Estimated by a model fitted to DFT

Task: estimate the surrogate r2SCAN+rVV10 result for Cmcm SrSn(010) on Fm-3m Pd(100).
Answer: work of separation 2.36 J/m²